Machine-learning estimates, not calculations

P-421m BaSe3(100) on R-3m Sb2Te2Se(0001) by ML-predicted r²SCAN+rVV10 -> interfacial work of separation 0.32 J/m^2
cubic C (110) on rhombohedral RbNdSe2 (10-14) by ML-predicted r²SCAN+rVV10 -> interfacial work of separation 0.82 J/m^2
Fm-3m Ir2P(111) on Fm-3m Li2Te(111) by ML-predicted r²SCAN+rVV10 (remark: this method failed a lab check: work of separation) -> interfacial work of separation 1.14 J/m^2
P4/mbm Ta3B2(110) on P63/mmc Hf2S(0001) by ML-predicted r²SCAN+rVV10 -> interfacial work of separation 5.24 J/m^2
tetragonal Nb4O5 (201) on cubic RhSi (111) by ML-predicted r²SCAN+rVV10 -> interfacial work of separation 2.47 J/m^2
P-3m1 Ag2F(01-11) on P4/nmm TaMoN(001) by ML-predicted r²SCAN+rVV10 -> interfacial work of separation 2.18 J/m^2
hexagonal PdTe (10-10) on cubic V3Ge (110) by ML-predicted r²SCAN+rVV10 -> interfacial work of separation 3.7 J/m^2
P4/mmm CuAu(110) on P6/mmm MgB2(10-11) by ML-predicted r²SCAN+rVV10 -> interfacial work of separation 2.36 J/m^2
cubic RhSi (111) on L12-ordered CuAu3 (111) by ML-predicted r²SCAN+rVV10 -> interfacial work of separation 2.69 J/m^2
orthorhombic MoGe2 (101) on tetragonal NbAs (001) by ML-predicted r²SCAN+rVV10 -> interfacial work of separation 4.27 J/m^2
CsCl-type HoRh (100) on TiSi2 (111) [Fddd] by ML-predicted r²SCAN+rVV10 -> interfacial work of separation 4.2 J/m^2
tetragonal NbAs (001) on polar orthorhombic ZrO2 (100) by ML-predicted r²SCAN+rVV10 (remark: this method failed a lab check: work of separation) -> interfacial work of separation 2.31 J/m^2
AlB2-type YbSi2 (10-11) on rhombohedral Bi2Te2S (0001) by ML-predicted r²SCAN+rVV10 (remark: this method failed a lab check: work of separation) -> interfacial work of separation 0.57 J/m^2
orthorhombic SnS (100) on TiO2 (101) [P42/mnm] by ML-predicted r²SCAN+rVV10 -> interfacial work of separation 0.36 J/m^2
monoclinic BiVO4 (11-1) on trigonal La2O3 (0001) by ML-predicted r²SCAN+rVV10 -> interfacial work of separation 0.72 J/m^2
I41/a SrMoO4(001) on R-3m NaTmS2(10-14) by ML-predicted r²SCAN+rVV10 -> interfacial work of separation 0.83 J/m^2
cubic PtAl (111) on cubic Li2S (111) by ML-predicted r²SCAN+rVV10 (remark: this method failed a lab check: work of separation) -> interfacial work of separation 1.31 J/m^2
trigonal Co2AlSi2 (0001) on hexagonal BaAgP (0001) by ML-predicted r²SCAN+rVV10 (remark: this method failed a lab check: work of separation) -> interfacial work of separation 0.92 J/m^2
cubic TiRu (111) on hexagonal Nb3Te4 (10-10) by ML-predicted r²SCAN+rVV10 -> interfacial work of separation 2.97 J/m^2
hexagonal Nb2GaC (0001) on cubic FeS2 (100) by ML-predicted r²SCAN+rVV10 (remark: this method failed a lab check: work of separation) -> interfacial work of separation 3.08 J/m^2
tetragonal VNi3 (001) on pyrochlore Gd2Ti2O7 (110) by ML-predicted r²SCAN+rVV10 (remark: this method failed a lab check: work of separation) -> interfacial work of separation 2 J/m^2
tetragonal Ir3Si (001) on B2 YbIn (110) by ML-predicted r²SCAN+rVV10 -> interfacial work of separation 3.69 J/m^2
rhombohedral BiAlO3 (11-20) on orthorhombic Y3TaO7 (100) by ML-predicted r²SCAN+rVV10 -> interfacial work of separation 1.63 J/m^2
cubic RbCl (110) on zircon-type HfSiO4 (101) by ML-predicted r²SCAN+rVV10 -> interfacial work of separation 1.16 J/m^2
Cmcm Hf3AlN(021) on P4/mbm V3B2(100) by ML-predicted r²SCAN+rVV10 -> interfacial work of separation 5.1 J/m^2
Pt (001)/Ti-terminated Ti3SiC2 (0001) interface by ML-predicted r²SCAN+rVV10 (remark: this method has passed no lab check, and failed one on pairs that react) -> interfacial work of separation 6.78 J/m^2
Im-3m Nb(110) on Pnma YF3(111) by ML-predicted r²SCAN+rVV10 (remark: this method failed a lab check: work of separation) -> interfacial work of separation 1.01 J/m^2
cubic ZnSe2 (100) on cubic antiperovskite Na3OCl (100) by ML-predicted r²SCAN+rVV10 -> interfacial work of separation 1.11 J/m^2
orthorhombic KO (110) on tetragonal SnO2 (110) by ML-predicted r²SCAN+rVV10 -> interfacial work of separation 1.56 J/m^2
tetragonal MoSi2 (101) on monoclinic Ga2O3 (100) by ML-predicted r²SCAN+rVV10 (remark: this method failed a lab check: work of separation) -> interfacial work of separation 0.96 J/m^2
monoclinic ZnAs2 (100) on rhombohedral NdAlO3 (10-14) by ML-predicted r²SCAN+rVV10 -> interfacial work of separation 0.61 J/m^2
tetragonal TaTe4 (100) on cubic LaPt2 (111) by ML-predicted r²SCAN+rVV10 -> interfacial work of separation 2.62 J/m^2